Estimates for ideal, clean interfaces

formula  theory  remark  result
RbLaS2(0001) with a V2GaC(0001) overlayer  ML-r²SCAN+rVV10  this method failed a lab check: work of separation  work of separation (WoS) 0.4 J/m2
Al(001)/Sr-terminated SrZrO3(101) stack  ML-r²SCAN+rVV10  this method failed a lab check: a work of adhesion's change between two substrates  interfacial cleavage energy 1.1 J/m2
KCl(100) with a Mo5Si3(100) overlayer  ML-r²SCAN+rVV10  this method failed a lab check: work of separation  work of separation (WoS) 0.8 J/m2
SiO2(110) (I-42d) with a LiTa3O8(110) overlayer  ML-r²SCAN+rVV10  -  work of separation (WoS) 1.1 J/m2
R-3m Bi(0001) on F-43m BeTe(111)B  ML-r²SCAN+rVV10  this method failed a lab check: work of separation  work of separation (WoS) 0.3 J/m2
Sn(100) with a Be(0001) overlayer  ML-r²SCAN+rVV10  -  work of separation (WoS) 1.3 J/m2
KNbO3(010) with a Sr3Sn2O7(100) overlayer  ML-r²SCAN+rVV10  -  work of separation (WoS) 0.6 J/m2
Ti6Ge5(011) with a HoRh(110) overlayer  ML-r²SCAN+rVV10  -  work of separation (WoS) 2.9 J/m2